These calculated values have been blurred a little, so none is exact

approximate HSE predicts that the barium–sulfur complex (Ba_Hf–S_O) in m-HfO2 (remark: Ba_Hf–S_O(+4) may not be converged) has an E(+4/+2) - E_VBM of 1.77 eV.
approximate HSE predicts that Mg on Al's site next to a vacancy of Al in wurtzite AlN [P63mc] (remark: Mg_Al–v_Al(-4) may not be converged; Mg_Al–v_Al can rearrange into a lower defect) has an E(−3/−4) - E_VBM of 3.24 eV.